Rough figures, taken from calculations and perturbed at random

Crystal & Case & Theory & Energy lowering upon pairing, Ti_Hf(+1) + Zr_Hf(0) → Ti_Hf–Zr_Hf(+1) [eV] \\
\hline
ferroelectric orthorhombic HfO2 & titanium in place of one hafnium atom next to zirconium in place of one hafnium atom & approximate HSE06 & 0.02 \\